Estimated by a model fitted to DFT

compound & theory & remark & work of separation [J/m²] \\
\hline
Cc Cu2GeSe3(010) on F-43m NbRuSb(110) & estimated r2SCAN+rVV10 & - & 1.79 \\
P6$_{3}$/mmc La (0001) on a P6/mmm ZrB$_{2}$ (10$\bar{1}$1) substrate & estimated r2SCAN+rVV10 & - & 2.81 \\
Cmcm ZrSi$_{2}$ (021) on a C2/m Ga$_{2}$O$_{3}$ (100) substrate & estimated r2SCAN+rVV10 & this method failed a lab check: work of separation & 0.65 \\
CuAu(101) on Nb-ended NbB2(0001) (aluminium diboride structure) & estimated r2SCAN+rVV10 & this method has passed no lab check, and failed one on pairs that react & 4.02 \\
I4/mmm NbPd3(112) on Pnma PtSi(011) & estimated r2SCAN+rVV10 & - & 3.16 \\
interface between Ce (111) and MgB$_{2}$ (10$\bar{1}$1) (aluminium diboride type) & estimated r2SCAN+rVV10 & this method has passed no lab check, and failed one on pairs that react & 2.86 \\
P4/mmm MnPt (001) on a P6$_{3}$/mmc CaIn$_{2}$P$_{2}$ (0001) substrate & estimated r2SCAN+rVV10 & this method failed a lab check: work of separation & 2.28 \\
R$\bar{3}$m RbYS$_{2}$ (0001) on a Fm$\bar{3}$m MgO (100) substrate & estimated r2SCAN+rVV10 & - & 0.15 \\